Estimates, from a fitted model

For each compound: ML-estimated band gap [eV]; ML-estimated formation enthalpy [eV/atom]; ML-estimated volume per atom [Å³]; ML-estimated elastic modulus E [GPa]; ML-estimated hardness [gigapascals]
Ca₄OPSb 1.61 -1.83 24 95 4.05
GeBrO (Pmmn, no. 59) 3.78 -1.26 23 32.8 2.21
Rb₂Zn₀.₁₅Hg₂.₈₅Se₄ (Ibam, no. 72) 1.91 -0.70 30 28.2 0.79
CdCr1.5Rh0.5Se4 0.90 -0.66 22 71 2.89
Ba₂SmInS₅ 2.85 -1.98 27 66 2.79
Cs3Sb0.12Bi1.88Cl9 3.07 -1.63 34 18.7 0.65
AgCl0.95F0.05 3.19 -0.66 21 19.8 0.125
O₃Cu₀.₃Sn₀.₇N₀.₈₆ 2.92 -0.79 13.7 45.9 2.73